1. Ir2P/BP(110) stack: ML-DFT-r2SCAN energy per unit interface area 1.28 J m⁻²
2. amorphous Hf60Ta19Au21: ML-DFT-r2SCAN (remark: a learned potential made the glass) E_form -0.08 eV atom⁻¹
3. SrAl2Ge2Eu2 [R-3m]: ML-r2SCAN+rVV10 estimated band-gap energy 0.00 eV
4. TiSb2 on CdTe(001): ML-DFT-r2SCAN energy per unit interface area 0.72 J m⁻²
5. ErMnTeO6 [P-31c]: ML-r2SCAN+U and HSE06 high-frequency relative permittivity 4.00
6. CuInGe2Co4 (0 1 1) [Pnnm]: ML-r2SCAN+rVV10 γ_surf 1.72 J m⁻²
7. cubic SrO(100) with an orthorhombic AuSn4(010) overlayer: ML-r2SCAN+rVV10 (remark: this method failed a lab check) separation work 0.67 J m⁻²
8. crystalline TaWC2/amorphous ZrO2 interface, with 7 O/nm² at the interface: ML-DFT-r2SCAN (remark: a learned potential made the glass; this method failed a lab check) effective work function 4.15 eV
9. non-crystalline 36.5ZnO–36.5SiO2–10.5B2O3–16.6GeO2 (mol%): ML-r2SCAN+rVV10 (remark: a learned potential made the glass) density 3.38 g/cc
10. Zr15Mn2CrSn9 (11-22) [P6_3/mcm]: ML-DFT-PBEsol work function φ 3.95 eV
11. Ba2InGeAs [P2_1/m]: ML-DFT-HSE06 estimated band-gap energy 0.22 eV
12. Ra3Sr12Te11S4 [Immm]: ML-DFT-HSE06 high-frequency relative permittivity 4.99
13. amorphous Zr76Fe13Nb11 oxide: ML-r2SCAN+rVV10 (remark: a learned potential made the glass) tensile modulus 128 GPa
14. Na3Sb2Te2O12F [P1]: ML-DFT-HSE06 high-frequency relative permittivity 3.21
15. Sr3Pt2Ge2 [Pbcm], neutral vacant platinum site, under platinum-rich conditions: ML-DFT-r2SCAN formation enthalpy 2.14 eV
16. Th2GaS3 [Imm2]: ML-DFT-r2SCAN ΔHf -1.82 eV atom⁻¹
17. Sr16BiV7O24N8 [Cm]: ML-r2SCANh estimated band-gap energy 3.46 eV
18. Na2Sn2Se3 [Cc]: ML-DFT-HSE06 estimated band-gap energy 1.70 eV
19. Mg3Zn3Se4S2 [P-4m2]: ML-DFT-r2SCAN average LTC at room temperature excluding isotope scattering, from r2SCAN Boltzmann transport calculations 13.1 W/m·K
20. 1L-BiOBr/Cu(110) interface: ML-r2SCAN+rVV10 with HSE06 band edges (remark: this method failed a lab check) Ec − EF at the interface -0.58 eV
21. ZrGa/Cd2SeTe(001) stack: ML-r2SCAN with HSE06 band edges (remark: this method failed a lab check) Ec − EF at the interface 0.00 eV
22. β-Al0.25In0.25Ga1.5O3/β-Al0.5Ga1.5O3 heterojunction, strained to β-Al1.25In0.5Ga0.25O3 (001): an ML model of a dielectric-dependent hybrid with spin–orbit coupling (remark: this method failed a lab check) CBO (β-Al0.5Ga1.5O3 relative to β-Al0.25In0.25Ga1.5O3) 0.35 eV
23. Ce8Bi7Te9 [Pmm2]: ML-r2SCAN+rVV10 estimated band-gap energy 0.00 eV
24. AlAs0.8125Sb0.1875/In0.5625Al0.4375As0.6875Sb0.3125 on InP(110): ML-HSE06 with spin–orbit coupling (remark: this method failed a lab check) VBO (AlAs0.8125Sb0.1875 relative to In0.5625Al0.4375As0.6875Sb0.3125) -0.47 eV
25. Mg3RhIn [Cmcm]: ML-DFT-r2SCAN modulus of elasticity in shear 32.8 GPa
26. samsonite (Ag4MnSb2S6), sulfur diffusing interstitially, path: the easiest: ML-r2SCAN+rVV10 on a learned potential's paths migration energy ΔEm 0.63 eV
27. Rh(001) coating on Ti-terminated Ti2SnC(0001): ML-r2SCAN+rVV10 (remark: this method failed a lab check) ideal work of separation (W_sep) 6.30 J m⁻²
28. Nb2MoH (0001) [P3m1]: ML-DFT-r2SCAN γ_surf 2.14 J m⁻²
29. Li2SrCeF8 (1 0 0) [I-4], from the bulk band edges: ML-DFT-r2SCAN VBM depth below vacuum 9.19 eV
30. W3SiN6 (01-12) [P3]: ML-DFT-r2SCAN γ_surf 2.39 J m⁻²
31. Zn8Ti7OsN16 [P1]: ML-DFT-HSE06 estimated band-gap energy 1.65 eV
32. KTaO3/LaYO3 heterojunction, strained to LaAl0.5Y0.5O3 (001): an ML model of a dielectric-dependent hybrid with spin–orbit coupling (remark: this method failed a lab check) VBO (KTaO3 relative to LaYO3) 0.04 eV